| crystal | theory | remark | Schottky barrier Φn [eV] |
|---|---|---|---|
| Fm-3m HfN(100) on P-6m2 InSe(0001) | ML-r²SCAN+rVV10 with HSE06 band edges | this method failed a lab check | 0.3 |
| tetragonal Ga2AsP(112) [zincblende (110)] with a tetragonal W5Si3(110) overlayer, coincidence cell 4 | ML-r²SCAN+rVV10 with HSE06 band edges | this method failed a lab check | 1.0 |